Predictions of a model fitted to DFT for materials that may not exist.

With ML-r2SCAN+rVV10, we obtain for LaRh(010) (Cmcm) on an Al(100) (Fm-3m) substrate a contact potential difference Φ(LaRh) − Φ(Al) of -1.56 eV.

Calculations on Sc<sub>6</sub>NbSn<sub>5</sub> (Immm, #71) with ML-r2SCAN meta-GGA yield a Poisson ratio of 0.304.

With ML-r2SCAN meta-GGA, we obtain for Ca<sub>2</sub>Pd<sub>6</sub>SiS (R-3m, #166) a reflectance R(λ<sub>dip</sub>) of 46.0 %.

With ML-r2SCAN meta-GGA, we obtain for BaNi<sub>2</sub>Se<sub>3</sub> (P-3m1, #164) a hyperbolic bandwidth of 0.000 eV.

Calculations on GaTeCl (Pnma, #62) with ML-r2SCAN+rVV10 yield a vibrational contribution to the free energy at 100 K of 20.6 meV atom⁻¹.

With ML-r2SCAN meta-GGA, we obtain for Nb<sub>5</sub>AuSr<sub>4</sub> (P4/mmm, #123) a crystal binding energy relative to isolated atoms of 4.23 eV per atom.

With ML-r2SCAN+rVV10 shifted to the HSE06 gap, we obtain for Ca<sub>3</sub>Te<sub>2</sub>Se (P3m1, #156) a refractive index n (λ → ∞) of 2.13.

With ML-r2SCAN meta-GGA, we obtain for Au2FeSiSe4 (Cc) (at 300 K) a percent 4-phonon contribution to τ⁻¹ of heat-carrying phonons of 20.9.

With ML-r2SCAN meta-GGA, we obtain for Hf<sub>4</sub>ZnNb (P4/mcc, #124) a Debye temperature θ<sub>D</sub> of 211 K.

With ML-r2SCAN+U, we obtain for Nd<sub>4</sub>Mg<sub>3</sub>SnO<sub>8</sub> (R-3m, #166) a C<sub>11</sub> of 213 GPa.

Calculations on Cr2ZrMoO8 (Cmmm) with ML-r2SCAN+U yield an E-modulus of 277 GPa.

With ML-r2SCAN meta-GGA, we obtain for Cr<sub>3</sub>Ni<sub>3</sub>Pd (Cm, #8) a max. phonon frequency of 293 cm-1.

Calculations on SnTaS<sub>4</sub> (C2/c, #15) with ML-r2SCAN+rVV10 yield a Fermi-level DOS including spin-orbit effects of 0.243 per eV per atom.

Calculations on PdZn<sub>2</sub> (Fd-3m, #227) with ML-r2SCAN meta-GGA yield an absorption cross section per unit volume of a small sphere in water from 700 to 1350 nm of 3.89 μm²/μm³.

Calculations on GeTeS (P2<sub>1</sub>/c, #14) with ML-r2SCAN+rVV10 yield an average phonon frequency of 172 cm-1.

Calculations on NiAu3Ga2 (Pmmn) with ML-r2SCAN meta-GGA yield an absorption cross section per unit volume of a small sphere in water from 400 to 700 nm of 16.3 μm²/μm³.

With ML-r2SCAN+rVV10 shifted to the HSE06 gap, we obtain for BiSnS2Cl (C2/m) a direct absorption onset at α = 1 μm⁻¹ of 1.30 eV.

With ML-r2SCAN meta-GGA, we obtain for Au<sub>2</sub>InCs (R-3m, #166) a visible light transmittance of a 10 nm film of 49.9 %.

With ML-r2SCAN meta-GGA, we obtain for Rb<sub>2</sub>HgCl<sub>2</sub>F<sub>2</sub> (I4/mmm, #139) a r2SCAN band gap without spin-orbit coupling of 2.78 eV.

With ML-r2SCAN meta-GGA, we obtain for Rb3Nb3O6(AlO3)2 (P-62m) an estimated smallest valence-to-conduction band separation at the same k-point of 3.04 eV.

With ML-r2SCAN meta-GGA, we obtain for KNd(SO<sub>4</sub>)<sub>2</sub> (P-1, #2) a highest zone-centre LO frequency of 1263 cm-1.

Calculations on BaMnSi (P4/nmm, #129) with ML-r2SCAN+rVV10 yield a C<sub>11</sub> of 94 GPa.

Calculations on Bi<sub>3</sub>O<sub>3</sub>N (P-6, #174) with ML-r2SCAN + spin-orbit coupling yield a SOC-induced valence-band spin splitting of 2.95 meV.

With ML-r2SCAN meta-GGA, we obtain for ScV<sub>3</sub>Si<sub>4</sub>B<sub>4</sub> (P4mm, #99) an Im ε<sub>inter</sub> at ħω = 0.75 eV of 32.5.

Calculations on La3AsS3 (P213) with ML-r2SCAN shifted to the HSE06 gap yield a refractive index at a wavelength of 589 nm of 3.48.

Calculations on LaCu<sub>2</sub> (Cmc2<sub>1</sub>, #36) with ML-r2SCAN meta-GGA yield a reflectivity (450 nm) of 48.7 %.

With ML-r2SCAN shifted to the HSE06 gap, we obtain for K2NF7 (P-1) a Δn(589 nm) of 0.147.

With ML-r2SCAN meta-GGA, we obtain for MnRu<sub>4</sub> (C2/c, #15) a vibrational contribution to the free energy at 100 K of 31.2 meV atom⁻¹.

With ML-r2SCAN meta-GGA, we obtain for Tm<sub>4</sub>CN (Imma, #74) an Im ε<sub>inter</sub> at ħω = 0.75 eV of 18.5.

Calculations on LaPaS<sub>4</sub> (I4<sub>1</sub>/amd, #141) with ML-r2SCAN meta-GGA yield a m<sub>h</sub>* (ab plane) of 0.63 m₀.

With ML-r2SCAN+U+rVV10, we obtain for CuMg<sub>2</sub>F<sub>11</sub> (Iba2, #45) a net spin moment of 0.000 Bohr magnetons per atom.

With ML-r2SCAN meta-GGA, we obtain for CrGa<sub>5</sub> (P-1, #2) a C<sub>33</sub> of 124 GPa.